# A fitted model's guesses for materials that may not exist (not first-principles results)

* AlAcO₃ (#221): ML-r²SCAN formation energy -3.64 eV atom⁻¹
* Ca3Zn3Sn3W3N11 (C2): ML-HSE06+D3 formation energy -0.48 eV atom⁻¹